Estimates, from a fitted model

# ML-estimated conduction-band effective mass [m₀]; ML-estimated thermal conductivity [W/m·K]; ML-estimated band gap energy [electron-volts]; ML-estimated high-frequency dielectric constant; ML-estimated enthalpy of formation from the elements [eV/at.]
InAlZn3O6, 0.29 13.2 3.4 3.54 -2.2
TaVS5 (P21/m), 0.9 2.19 0.65 11.9 -0.9
RuK3BrCl6, 12 0.81 1.7 3.18 -1.6
Cd2Cs2S3, 0.30 0.75 3.1 4.30 -1.1
Li2Mg4SiSe3O16, 0.58 2.20 5.6 2.72 -2.1
GaAs0.18Sb0.82, 0.035 9.9 0.64 14.0 -0.24
PbSe0.97Te0.03, 0.049 1.54 0.20 23.7 -0.50
Al1.5In1.5GaAs4, 0.076 5.3 1.5 9.9 -0.44
RbBr0.4Cl0.6, 0.44 1.94 7.5 2.26 -2.2
Cd0.03SeZn0.97, 0.14 8.6 2.6 6.0 -0.9
CsTaMoO6, 1.4 1.57 3.3 4.02 -2.5
Pb0.98Eu0.02Te, 0.057 1.90 0.35 31.3 -0.39
K2HgCuCd2Sb3, 0.15 0.83 0.48 12.9 -0.30
TaFe3K2O8, 7.5 3.22 1.9 4.29 -2.2
HgGa0.54Tl1.46Se4, 0.14 0.500 1.4 8.6 -0.35
Ba3N2, 0.38 1.12 0.8 8.1 -0.67
Zn0.23Cd0.92In1.7Sn0.15O4, 0.22 4.78 3.1 4.02 -1.8
Ba3As2, 0.42 0.89 0.9 9.6 -1.2
Cd1.15In1.598Fe0.102Hf0.15O4, 0.25 4.70 3.0 4.12 -1.8
Eu0.1Pb0.9Te, 0.08 1.31 0.46 27.0 -0.50
PrBr2, 2.1 1.19 1.3 5.5 -2.0
Cr4Zn2SiO10, 2.4 4.03 3.1 4.28 -2.4
Rb2Te3S3O16, 1.7 1.20 4.0 3.29 -1.5
Cs2Dy7H5O14, 0.50 1.93 5.2 3.60 -2.9
K5SiP3, 0.42 1.25 1.7 5.2 -0.60
CeNaTe2, 9 1.23 1.8 5.8 -1.6
Hf0.747Zr0.083GeTe4, 0.35 0.85 0.50 13.8 -0.54
Ca2.81Ho1.19Bi3, 0.42 1.37 0.23 13.2 -1.0
Cd1.45In1.1Sn0.27C0.18O4, 0.25 2.57 3.0 3.98 -1.7
Fe0.25Ti0.2Hf0.8Se2, 2.4 1.14 0.26 12.2 -1.3